Machine-learning estimates, not calculations

Within surrogate HSE06 hybrid DFT, a pair made of substitutional Ca on the Cu site and substitutional Zn on the Cu site (Ca<sub>Cu</sub>–Zn<sub>Cu</sub>) in cuprite Cu<sub>2</sub>O is found to have a binding energy of the complex (isolated defects minus complex) for E<sub>F</sub> = E<sub>v</sub> + E<sub>g</sub>/2 of -0.17 eV.
Within ML-HSE06 hybrid DFT, P on Al's site next to interstitial Na in alpha-Al2O3 (space group R-3c) is found to have a binding energy of the complex (isolated defects minus complex) for E<sub>F</sub> = E<sub>v</sub> + E<sub>g</sub>/2 of -0.65 eV.
Within ML-estimated HSE06 hybrid DFT, I on O's site next to Sb on Ti's site in tetragonal SrTiO3 (space group I4/mcm) is found to have a binding energy of the complex (isolated defects minus complex) for neutral pair from neutral constituents of -0.17 eV.
Within estimated HSE06 hybrid DFT, a pair made of substitutional Na on the Hf site and the O self-interstitial (Na<sub>Hf</sub>–O<sub>i</sub>) in HfZrO<sub>4</sub> (space group Pc, monoclinic) (modeled as an ordered alloy) is found to have a binding energy of the complex (isolated defects minus complex) for Na<sub>Hf</sub><sup>-</sup> + O<sub>i</sub><sup>2+</sup> ⇌ (Na<sub>Hf</sub>–O<sub>i</sub>)<sup>+</sup> of 1.95 eV.
Within ML-predicted HSE06 hybrid DFT, Ti on Al's site next to interstitial O in wurtzite AlN (space group P63mc) is found to have a binding energy of the complex (isolated defects minus complex) for Ti<sub>Al</sub><sup>0</sup> + O<sub>i</sub><sup>2-</sup> ⇌ (Ti<sub>Al</sub>–O<sub>i</sub>)<sup>2-</sup> of 0.77 eV.
A pair made of substitutional N on the Se site and the C interstitial (N<sub>Se</sub>–C<sub>i</sub>) in zinc-blende ZnSe was studied in ML-estimated HSE06 hybrid DFT, where its binding energy of the complex (isolated defects minus complex) for N<sub>Se</sub><sup>-</sup> + C<sub>i</sub><sup>2+</sup> ⇌ (N<sub>Se</sub>–C<sub>i</sub>)<sup>+</sup> equals 2.78 eV.
A pair made of substitutional B on the In site and substitutional Ge on the In site (B<sub>In</sub>–Ge<sub>In</sub>) in zinc-blende InP was studied in surrogate HSE06 hybrid DFT, where its binding energy of the complex (isolated defects minus complex) for neutral pair from neutral constituents equals -0.08 eV.
A pair made of Au at a substitutional site and Be at a substitutional site (Au<sub>C</sub>–Be<sub>C</sub>) in C (space group Fd-3m, cubic) was studied in ML-HSE06 hybrid DFT, where its binding energy of the complex (isolated defects minus complex) for Au<sub>C</sub><sup>-</sup> + Be<sub>C</sub><sup>2-</sup> ⇌ (Au<sub>C</sub>–Be<sub>C</sub>)<sup>3-</sup> equals 0.35 eV.
A pair made of substitutional W on the B site and the B self-interstitial (W<sub>B</sub>–B<sub>i</sub>) in BN (space group F-43m, cubic) was studied in ML-predicted HSE06 hybrid DFT, where its binding energy of the complex (isolated defects minus complex) for W<sub>B</sub><sup>-</sup> + B<sub>i</sub><sup>-</sup> ⇌ (W<sub>B</sub>–B<sub>i</sub>)<sup>2-</sup> equals 3.8 eV.
Within surrogate HSE06 hybrid DFT, a pair made of substitutional B on the C site and the Be interstitial (B<sub>C</sub>–Be<sub>i</sub>) in 4H-SiC is found to have a binding energy of the complex (isolated defects minus complex) for B<sub>C</sub><sup>-</sup> + Be<sub>i</sub><sup>2+</sup> ⇌ (B<sub>C</sub>–Be<sub>i</sub>)<sup>+</sup> of 2.05 eV.
Within ML-HSE06 hybrid DFT, a pair made of substitutional Li on the In site and substitutional Ti on the Zn site (Li<sub>In</sub>–Ti<sub>Zn</sub>) in InGaZnO<sub>4</sub> (space group P2/m, monoclinic) (modeled as an ordered alloy) is found to have a binding energy of the complex (isolated defects minus complex) for Li<sub>In</sub><sup>2-</sup> + Ti<sub>Zn</sub><sup>2+</sup> ⇌ (Li<sub>In</sub>–Ti<sub>Zn</sub>)<sup>0</sup> of 1.41 eV.
A pair made of substitutional Li on the Ga site and substitutional Ta on the Ga site (Li<sub>Ga</sub>–Ta<sub>Ga</sub>) in CuAu-I ordered InGaAs<sub>2</sub> (space group P-4m2, tetragonal) (modeled as an ordered alloy) was studied in surrogate HSE06 hybrid DFT, where its binding energy of the complex (isolated defects minus complex) for Li<sub>Ga</sub><sup>2-</sup> + Ta<sub>Ga</sub><sup>2+</sup> ⇌ (Li<sub>Ga</sub>–Ta<sub>Ga</sub>)<sup>0</sup> equals 1.11 eV.
Within estimated HSE06 hybrid DFT, a pair made of substitutional F on the O site and substitutional Nb on the Hf site (F<sub>O</sub>–Nb<sub>Hf</sub>) in monoclinic HfO<sub>2</sub> (space group P2<sub>1</sub>/c, monoclinic) is found to have a binding energy of the complex (isolated defects minus complex) for n-type limit, E<sub>F</sub> = E<sub>c</sub> of 0.27 eV.
A pair made of antisite Si on the N sublattice and substitutional Sr on the Si site (Si<sub>N</sub>–Sr<sub>Si</sub>) in β-Si<sub>3</sub>N<sub>4</sub> (space group P6<sub>3</sub>/m, hexagonal) was studied in ML-predicted HSE06 hybrid DFT, where its binding energy of the complex (isolated defects minus complex) for Si<sub>N</sub><sup>+</sup> + Sr<sub>Si</sub><sup>2-</sup> ⇌ (Si<sub>N</sub>–Sr<sub>Si</sub>)<sup>-</sup> equals 2.1 eV.
Within estimated HSE06 hybrid DFT, a pair made of substitutional Zn on the Y site and the O self-interstitial (Zn<sub>Y</sub>–O<sub>i</sub>) in cubic Y<sub>2</sub>O<sub>3</sub> (space group Ia-3, cubic) is found to have a binding energy of the complex (isolated defects minus complex) for Zn<sub>Y</sub><sup>+</sup> + O<sub>i</sub><sup>0</sup> ⇌ (Zn<sub>Y</sub>–O<sub>i</sub>)<sup>+</sup> of 1.25 eV.
Within surrogate HSE06 hybrid DFT, F on O's site next to Sr on Ga's site in β-Ga2O3 (space group C2/m) is found to have a binding energy of the complex (isolated defects minus complex) for F<sub>O</sub><sup>+</sup> + Sr<sub>Ga</sub><sup>0</sup> ⇌ (F<sub>O</sub>–Sr<sub>Ga</sub>)<sup>+</sup> of 0.63 eV.